Surrogate-model predictions

We ran ML-estimated HSE06 on a complex of N at an O site and Se replacing an O atom in θ-Al2O3 (space group C2/m) (remark: shallow levels aren't counted) and found that its energy of the +1/0 transition above the valence band top is 2.65 eV. We ran ML-estimated HSE06 on Li on Al's site next to Mo on Al's site in wurtzite AlN and found that its pair binding energy for a Fermi level at the valence band's top is 0.05 eV. When a complex of potassium at a hafnium site and a Mg_Hf substitution in monoclinic HfO2 is calculated with surrogate HSE06, the E_B (neutral) is 1.7 eV. When an As atom occupying a Si site next to Ti substituting for C in 4H-SiC (space group P63mc) is calculated with ML-HSE06 (remark: shallow levels aren't counted), the +2/+1 ionization level above the VBM is 0.36 eV. When S on the O site paired with an O atom at an interstitial site in monoclinic ZrO2 is calculated with ML-HSE06 (remark: shallow levels aren't counted), the transition level for 0/-2 relative to the VBM is 3.01 eV. We ran surrogate r2SCAN on interstitial B diffusion in Si (space group Fd-3m) (diamond-cubic, charge +3) and found that its migration enthalpy is 0.35 eV. When Pd in interstitial configuration in charge state +2 in SiO2 (space group P3221) (α-quartz) is calculated with ML-estimated r2SCAN, the migration enthalpy is 0.58 eV. When a nearest-neighbor pair of nitrogen in place of one gallium atom and molybdenum on the gallium site in wurtzite GaN is calculated with estimated HSE06 (remark: shallow levels aren't counted), the (0/-1) level measured from the valence band maximum is 2.82 eV.